Machine-learning estimates, not calculations

monoclinic indium gallium zinc oxide in P2/m, O vacancy defect complexed with an In interstitial, ordered arrangement of the alloy atoms; ML-HSE; E_bind (positive = bound) for (Vac_O-In_i) (q = +2) from Vac_O (q = 0) + In_i (q = +2): 1.52 eV
β-trisilicon tetranitride in P6_3/m, C substituting for Si complexed with Sc substituting for Si; ML-estimated HSE; E_bind (positive = bound) for (C_Si-Sc_Si) (q = +1) from C_Si (q = +1) + Sc_Si (q = 0): 1.27 eV
alpha-quartz silicon dioxide in P3_221, Sn substituting for Si complexed with a Si vacancy defect; surrogate HSE; E_bind (positive = bound) for (Sn_Si-Vac_Si) (q = -4) from Sn_Si (q = 0) + Vac_Si (q = -4): 1.31 eV
wurtzite gallium(III) nitride in P6_3mc, Mn substituting for Ga complexed with Ti substituting for Ga; ML-HSE; E_bind (positive = bound) for p-type limit, EF = Ev: -0.72 eV
alpha-SnO in P4/nmm, C on O's site next to C on O's site; ML-estimated HSE; E_bind (positive = bound) for neutral pair from neutral constituents: 1.34 eV
zinc-blende indium(III) phosphide, Ga substituting for In complexed with Sr substituting for In; estimated HSE; E_bind (positive = bound) for p-type limit, EF = Ev: 0.22 eV
diamond cubic elemental silicon, F at an interstitial site complexed with Ni at an interstitial site; ML-estimated HSE; E_bind (positive = bound) for p-type limit, EF = Ev: 0.21 eV
diamond-cubic Ge in Fd-3m, B on Ge's site next to interstitial Mn; ML-estimated HSE; E_bind (positive = bound) for neutral pair from neutral constituents: 1.09 eV
polar orthorhombic hafnium dioxide in Pca2_1, N substituting for O complexed with K at an interstitial site; surrogate HSE; E_bind (positive = bound) for (N_O-K_i) (q = 0) from N_O (q = -1) + K_i (q = +1): 0.32 eV
wurtzite aluminium nitride in P6_3mc, B substituting for Al complexed with C at an interstitial site; ML-predicted HSE; E_bind (positive = bound) for (B_Al-C_i) (q = +1) from B_Al (q = 0) + C_i (q = +1): 2.11 eV
cubic Sc2O3 in Ia-3, Re on Sc's site next to a vacancy of Sc; estimated HSE; E_bind (positive = bound) for neutral pair from neutral constituents: 6.01 eV
θ-aluminium oxide in C2/m, I substituting for O complexed with K substituting for Al; ML-HSE; E_bind (positive = bound) for neutral pair from neutral constituents: 6.94 eV
zinc-blende gallium(III) arsenide, Ca substituting for Ga complexed with In substituting for Ga; ML-predicted HSE; E_bind (positive = bound) for neutral pair from neutral constituents: -0.05 eV
zinc-blende GaSb in F-43m, Al on Ga's site next to Mg on Ga's site; ML-HSE; E_bind (positive = bound) for p-type limit, EF = Ev: -0.01 eV
wurtzite beryllia, Sc substituting for Be complexed with Ti substituting for Be; ML-estimated HSE; E_bind (positive = bound) for neutral pair from neutral constituents: 1.37 eV
zinc-blende aluminium arsenide, Si substituting for Al complexed with Cl at an interstitial site; ML-estimated HSE; E_bind (positive = bound) for n-type limit, EF = Ec: 0.66 eV
2H-tungsten(IV) selenide, La substituting for W complexed with N substituting for Se; ML-HSE; E_bind (positive = bound) for neutral pair from neutral constituents: 0.96 eV
monoclinic zirconium oxide, Hf substituting for Zr complexed with Cu at an interstitial site; ML-predicted HSE; E_bind (positive = bound) for (Hf_Zr-Cu_i) (q = +3) from Hf_Zr (q = 0) + Cu_i (q = +3): 0.03 eV
4H-SiC in P63mc, O on C's site next to interstitial Na; surrogate HSE; E_bind (positive = bound) for neutral pair from neutral constituents: 1.01 eV
zincite (zinc(II) oxide), Cl substituting for O complexed with Y substituting for Zn; ML-predicted HSE; E_bind (positive = bound) for EF = Ev + Eg/2: -0.66 eV
c-indium sesquioxide, Nb substituting for In complexed with W substituting for In; ML-estimated HSE; E_bind (positive = bound) for n-type limit, EF = Ec: -0.79 eV
cubic dicopper oxide in Pn-3m, O antisite on the Cu site complexed with Co at an interstitial site; ML-predicted HSE; E_bind (positive = bound) for neutral pair from neutral constituents: 2.67 eV
beta-gallia in C2/m, Li substituting for Ga complexed with Ni substituting for Ga; ML-estimated HSE; E_bind (positive = bound) for (Li_Ga-Ni_Ga) (q = +2) from Li_Ga (q = +1) + Ni_Ga (q = +1): 0.44 eV
2H-molybdenum(IV) sulfide, Ge substituting for Mo complexed with Sn substituting for Mo; ML-estimated HSE; E_bind (positive = bound) for neutral pair from neutral constituents: 0.05 eV